* orthorhombic Pt2RuNd (#62): ML-r²SCAN elastic constant (C44) 59 GPa
* NaFeGa4O8 (Pm): ML-r2SCAN+U elastic constant (C44) 61 GPa